At the ML-r²SCAN+rVV10 level, amorphous Al47Sr32Si21 oxynitride with 50% N (remark: a learned potential made the glass) shows a per-atom formation energy of -2.22 eV/atom.

According to ML-r²SCAN+rVV10 with HSE06 band edges, R-3c InF3(11-20) on P63mc ZnO(0001)A has a barrier height for holes going from the film to the substrate of -3.10 eV.

At the ML-r²SCAN+rVV10 level, amorphous Ge30Si18Sb9Te43 (remark: a learned potential made the glass) shows a Young's modulus (Y) of 31.1 GPa.

At the ML-r²SCAN+rVV10 level, a film of fcc Cu(111) on cubic Nb$_{3}$Sn(111) (remark: this method failed a lab check) shows a separation work of 3.19 J m⁻².

At the ML model of a learned potential level, melt-quenched amorphous Ta-Ti-Y-O-N (cation ratio Ta:Ti:Y = 57:36:7, N/(N+O) = 0.2) shows a mass density ρ$_{m}$ of 6.09 g/cm^3.

According to ML-r²SCAN+rVV10, Ba$_{4}$S$_{5}$Sr in R3c has a hole effective mass m$_{h}$* of 1.21 m_e.

According to ML-HSE, a (1 1 0) slab of Cr$_{3}$S$_{5}$Tl in C2/m (from the bulk band edges) has an E$_{vac}$ − E$_{VBM}$ of 5.60 eV.

According to ML-r²SCAN, AuZn in Pm$\bar{3}$m has an electrical resistivity at 300 K of 9.4 micro-ohm cm.